Properties predicted by machine learning for known or invented materials (not first-principles results)

formula; space group; functional; remark; estimated dE_g^dir/d ln V [eV]
Na4CrMoO2F12; P-1; ML-DFT (r2SCAN); -; 0.25
hexagonal Cu2 Ge2 Pr6 S7 Se7; P63; ML-DFT (r2SCAN); 4f levels left out; 0.08
cubic ScNiBi intermetallic; F-43m; ML-DFT (r2SCAN); -; -2.06
Cs2TeSe4; C2; ML-r²SCAN+rVV10; -; 1.14
tetragonal sodium zinc hydride Na3ZnH5; I4/mcm; ML-DFT (r2SCAN); -; -0.47
Cu3Ti2Ta2O12; C2/m; ML-DFT (r2SCAN); -; 0.29
monoclinic Au1 Cd1 Cu1 Se4 Si1; Pm; ML-r²SCAN+rVV10; -; -2.02
trigonal strontium calcium telluride Sr2CaTe3; P-3m1; ML-r²SCAN+rVV10; -; 1.78
In3GaF6; Fmmm; ML-DFT (r2SCAN); -; 4.79
monoclinic cesium protactinium fluoride Cs2PaF7; C2/c; ML-DFT (r2SCAN); -; -0.22
orthorhombic As3 K3 S1 Si3 Te2; P212121; ML-DFT (r2SCAN); -; 0.53
orthorhombic O7 Pb2 Si2 Zn1; Fddd; ML-DFT (r2SCAN); -; 0.44
SrCu2S2; Pnma; ML-r²SCAN+rVV10; -; -3.72
monoclinic arsenic trisulfide (As4S6); P21/m; ML-r²SCAN+rVV10; -; 1.22
orthorhombic bismuthyl nitrate (BiO(NO3)); Cmme; ML-DFT (r2SCAN); -; 0.80
monoclinic cesium aluminum niobium oxide CsAlNb2O7; P2/c; ML-r²SCAN+U; -; -1.58
tetragonal Ag2 Fe1 Si1 Te4; I-42m; ML-r²SCAN+rVV10; -; -0.10
NaLiMn2Si4S12; P21; ML-r²SCAN+U; -; 0.55
triclinic manganese niobium oxide MnNbO6; P1; ML-r²SCAN+rVV10; -; 0.55
Gd2YSc3Ge3O15; P-4m2; ML-DFT (r2SCAN); -; -4.54
orthorhombic As4 Gd3 O16 Ta1; Pna21; ML-DFT (r2SCAN); -; -1.22
C24H19NO5S; P1; ML-r²SCAN+rVV10; -; 0.86